Properties predicted by machine learning for materials that may not exist (not calculations):

| crystal | space group | case | theory | remark | result |
|---|---|---|---|---|---|
| β-Li₅AlO₄ | - | - | ML-DFT (r2SCAN) | - | G-modulus 56 GPa |
| Na-La-Ta-Pt compound NaLa₃Ta₂Pt₃ | Pnma, #62 | (201) surface plane | ML-r2SCAN+rVV10 | - | surface formation energy 1.23 J/m² |
| amorphous SiO2/HfO2 with an oxide layer of 50% Tm and 50% Nb | - | - | ML-DFT (r2SCAN) | a learned potential made the glass; this method failed a lab check; the HfO2 is largely crystalline | gate threshold voltage shift -0.081 V |
| apatite Ca₅P₃O₁₂F(0001) covered by cubic Fe₄N(110) | - | - | ML-r2SCAN+rVV10 | this method failed a lab check | work of separation W_sep 1.15 J/m² |
| interface of β-In₀.₂₅Al₀.₇₅GaO₃ with β-In₀.₅Al₁.₅O₃, pseudomorphic on β-Ga₂O₃(010) | - | - | an ML model of a dielectric-dependent hybrid + spin-orbit coupling | this method failed a lab check | conduction band lineup (second layer measured from the first layer) 0.30 eV |
| Bi(0001)/PdSi(011) interface | - | - | ML-r2SCAN+rVV10 | this method failed a lab check | work of separation W_sep 0.92 J/m² |
| LiCaSn₂Ta₃WO₁₆ | P4̄2₁m, #113 | - | ML-hybrid DFT (HSE06) | - | estimated band-gap energy 4.12 eV |
| Ba₆AgN₂F₈ | P2₁/c, #14 | T = 300 K | ML-DFT (r2SCAN) | - | lattice contribution to thermal conductivity in the isotopically pure limit 1.24 W/mK |
| interface of KNbO₃ with LaSc₀.₅Ga₀.₅O₃, pseudomorphic on SrHf₀.₅Sn₀.₅O₃(001) | - | - | an ML model of a dielectric-dependent hybrid + spin-orbit coupling | this method failed a lab check | valence band lineup (first layer measured from the second layer) 0.29 eV |
| amorphous In98Zn2 oxide | - | - | ML-r2SCAN+rVV10 | a learned potential made the glass | E 109 GPa |
| NiAl(110)/rutile-structured TiO₂(100) interface | - | - | ML-r2SCAN+rVV10 with HSE06 band edges | - | Schottky barrier height for electrons 0.29 eV |
| NbO₁.₁₅N₀.₉ glass | - | - | ML-r2SCAN+rVV10 | a learned potential made the glass | formation energy -2.06 eV per atom |
| tau-boride Hf₃Ni₂₀B₆ | - | (311) surface plane | an ML model of the study of adsorption in HSE06+D4 (starting from r2SCAN's structures) | - | adsorption energy E_ads of OH calculated using HSE06 with the D4 dispersion correction -1.75 eV |
| Cs₄Pb₃Br₆Cl₄ | Cmcm, #63 | - | ML-r2SCAN+rVV10 | - | CBM effective mass 0.42 m_0 |
| potassium magnesium vanadium oxide (K₂MgV₂O₇) | P4̄2₁m, #113 | (201) surface plane | ML-r2SCAN+rVV10 | - | surface formation energy 0.63 J/m² |
| interface of In₀.₃₁₂₅Ga₀.₆₈₇₅As₀.₂₅Sb₀.₇₅ with InAs₀.₀₆₂₅P₀.₆₈₇₅Sb₀.₂₅, pseudomorphic on InP(001) | - | - | ML-HSE06 + spin-orbit coupling | this method failed a lab check | conduction band lineup (second layer measured from the first layer) -0.30 eV |
| Pb(HF2)2 | P2/c | - | ML-DFT (r2SCAN) | - | CBM effective mass 1.14 m_0 |
| LiYO2 | R-3m | (10-14) surface | ML-DFT (r2SCAN) | - | IP 4.83 eV |
| SrSnGeO₅ | C2/c, #15 | - | ML-PBEsol+U | without LO-TO splitting | highest Γ-point phonon frequency 830 cm^-1 |
| zirconium aluminum ruthenium nitride (Zr₃₂Al₆Ru₂N₁₃) | P4/mbm, #127 | - | ML-hybrid DFT (HSE06) | - | estimated band-gap energy 0.00 eV |
| HfC on In₂AsP(110) | - | - | ML-r2SCAN with HSE06 band edges | this method failed a lab check | Schottky barrier height for electrons -0.21 eV |
| Cu₂GaBS₄ | I4̄, #82 | substitutional magnesium on the gallium site (MgGa), at the chemical potential limit most favorable to the defect | ML-r2SCAN with HSE06 band edges | further charges may be stable | defect formation energy with E_F halfway between the VBM and CBM -0.24 eV |
| CsGdAs₂Te₂S₅ | C2, #5 | - | ML-r2SCAN+rVV10 | - | effective mass of holes 1.09 m_0 |
| SiN | Pbca, #61 | - | ML-DFT (r2SCAN) | - | formation energy -1.03 eV per atom |
| YRh5 on 4H-SiC(0001) | - | - | ML-r2SCAN with HSE06 band edges | this method failed a lab check | Schottky barrier height for electrons 1.36 eV |
| 2L-Sb₂Se₂S | - | - | ML-r2SCAN+rVV10 | this method failed a lab check | ideal work of separation 0.297 J/m² |
| Co4PtZn4Ge | R-3m | - | ML-DFT (r2SCAN) | - | G-modulus 66 GPa |
| H₁₄C₉N₆O₆ | P3m1, #156 | T = 300 K | ML-r2SCAN+rVV10 | - | lattice contribution to thermal conductivity in the isotopically pure limit 3.18 W/mK |
| γ′-Cu₃Al(021) deposited on hexagonal AlN(112̄0), lattice match 2 | - | - | ML-r2SCAN+rVV10 with HSE06 band edges | this method failed a lab check | Schottky barrier height for electrons 2.83 eV |
| V₂AlC on Si(001), with interfacial As | - | - | ML-r2SCAN with HSE06 band edges | this method failed a lab check | Schottky barrier height for electrons 0.35 eV |
| Be4As2S | P3 | - | ML-r2SCAN+rVV10 | - | CBM effective mass 0.37 m_0 |
| calcium magnesium cadmium sulfide (CaMgCd₂S₄) | Pc, #7 | substitutional lithium on the calcium site (LiCa) | ML-hybrid DFT (HSE06) | further charges may be stable | ε(0/-) − E_v 0.67 eV |